Properties predicted by machine learning for real and hypothetical materials.

Crystal & Symmetry & System & Functional & Remark & Result \\
\hline
Au₅Ge(3 1 -1) & C2/m & - & ML-r2SCAN & - & electron work function 4.95 eV \\
β-Ga₁.₅In₀.₅O₃/β-Ga₀.₅Al₁.₅O₃ interface, (010) orientation, at the in-plane lattice constant of β-Ga₂O₃ & - & - & an ML model of a dielectric-dependent hybrid+SOC & this method failed a lab check & ΔEc (β-Al₁.₅Ga₀.₅O₃ relative to β-In₀.₅Ga₁.₅O₃) 1.95 eV \\
CuMgGaS3 & C2221 & (011) surface & ML-r2SCAN+rVV10 & - & surface energy 0.72 J m⁻² \\
cubic potassium oxide (110) on a double perovskite tricalcium tungstate (010) substrate & - & - & ML-r2SCAN+rVV10 & this method failed a lab check & work of interfacial separation 1.14 J m⁻² \\
FeSn2O2Cl2 & C2/m & at 300 K & ML-r2SCAN+U & - & phonon thermal conductivity of the isotopically pure crystal 2.36 W/m·K \\
amorphous HfO₂-La₂O₃-Nb₂O₅ (molar ratio 95.3:2.6:2.1) & - & - & ML-r2SCAN with HSE06's shift & a learned potential made the glass; this method failed a lab check & estimated Tauc gap 4.82 eV \\
Bi₃(TeO₆)(BO₃) & P6₃ & - & ML-r2SCAN & - & mh 1.70 m0 \\
Mo2Ru5GaB2 & P4/mbm & - & ML-r2SCAN & - & formation energy per atom -0.33 eV/atom \\
Ta₄AlCoCuSi₂ & R3m & - & ML-r2SCAN & - & formation energy per atom -0.39 eV/atom \\
ZnAs₂O₄(2 0 1) & P4₂/mbc & - & ML-r2SCAN+U & - & ionization potential (IP) 6.40 eV \\
Sr2VO4F & Pbcm & - & ML-r2SCAN & without LO-TO splitting & maximum zone-center phonon frequency (no LO-TO splitting) 908 1/cm \\
cubic LiZn(111) on a hexagonal boron nitride (0001) substrate & - & - & ML-r2SCAN+rVV10 & this method failed a lab check & work of interfacial separation 0.31 J m⁻² \\
AgBa₂GaS₄ & I-42m & Al replacing Ba & ML-DD-RSH-CAM & further charges may be stable & (+1/0) CTL above the VBM 2.47 eV \\
Ga₀.₅₆₂₅In₀.₄₃₇₅As/In₀.₃₇₅Al₀.₂₅Ga₀.₃₇₅As₀.₂₅P₀.₇₅ interface, (110) orientation, at the in-plane lattice constant of GaAs & - & - & ML-HSE06+SOC & this method failed a lab check & ΔEv (In₀.₄₃₇₅Ga₀.₅₆₂₅As relative to In₀.₃₇₅Al₀.₂₅Ga₀.₃₇₅As₀.₂₅P₀.₇₅) 0.64 eV \\
ScMo4N4 & I4/m & (001) surface & ML-r2SCAN & - & electron work function 3.34 eV \\
Al₀.₇₅In₀.₂₅As/In₀.₄₃₇₅Al₀.₅₆₂₅As₀.₇₅Sb₀.₂₅ interface, (001) orientation, at the in-plane lattice constant of InP & - & - & ML-HSE06+SOC & this method failed a lab check & ΔEc (In₀.₄₃₇₅Al₀.₅₆₂₅As₀.₇₅Sb₀.₂₅ relative to In₀.₂₅Al₀.₇₅As) -0.15 eV \\
CsLiCeS₃ & P2₁/m & - & ML-r2SCAN & - & low-frequency dielectric constant 12.2 \\
thallium(0001) bonded to niobium monoxide (110) & - & - & ML-r2SCAN+rVV10 & this method failed a lab check & work of separation (WoS) 1.67 J m⁻² \\
magnesium(0001) bonded to dimolybdenum nitride (001) & - & - & ML-r2SCAN+rVV10 & this method failed a lab check & work of separation (WoS) 2.19 J m⁻² \\
Sc₃Ag₅Se₄S₃ & Cm & - & ML-evGW0 & - & estimated VBM–CBM gap 2.02 eV \\
Ca₂MgWSe₆(0 1 0) & P2₁/c & from the bulk band edges & ML-r2SCAN & - & ionization potential (IP) 5.79 eV \\
S3H6NaClP4 & Pnma & - & ML-r2SCAN+rVV10 & - & mh 2.57 m0 \\
silver(001) bonded to palladium silicide (0001) & - & - & ML-r2SCAN+rVV10 & this method failed a lab check & work of separation (WoS) 2.27 J m⁻² \\
DyFe(CO3)(SeO3) & P31c & (11-24) surface & ML-r2SCAN+U+rVV10 & - & surface energy 0.83 J m⁻² \\